Machine-learning estimates, not calculations

Calculations on W substituting for Hf adjacent to the Na_Hf substitutional defect in monoclinic HfO2 in P21/c with ML-predicted HSE06 yield a binding energy of the neutral pair of 4.86 eV.
With estimated HSE06, we obtain for a Co atom occupying a C site paired with Lu replacing a Si atom in 4H-SiC a neutral complex dissociation energy of 1.79 eV.
With surrogate HSE06, we obtain for the La-on-B substitution paired with C at a site normally held by N at nearest-neighbour distance in hexagonal BN an energy gain upon C_N(0) + La_B(+2) → C_N–La_B(+2) of 1.95 eV.
Calculations on interstitial Cl next to interstitial Fe in silicon with surrogate HSE06 yield an energy lowering upon pairing, Cl_i(+1) + Fe_i(0) → Cl_i–Fe_i(+1) of 0.61 eV.